* Au8 Ca3 P1 in R-3m, no. 166, (01-18) surface plane: ML-RPBE RPBE ΔE_ads(*H) -0.07 eV
* Sr2MgZn4Ge3 in P-4m2, (001) surface: ML-r2SCAN meta-GGA (r2SCAN) adsorption energy for *F -2.60 eV